Machine-learning estimates, not calculations

{"formula": "beta-Si3N4", "sg": "P63/m", "case": "1NN complex of a single Sn atom replacing Si with the V_N defect", "xc": "ML-predicted HSE06", "remark": "shallow levels aren't counted", "+1/0 charge-state transition energy above the VBM [eV]": 2.56}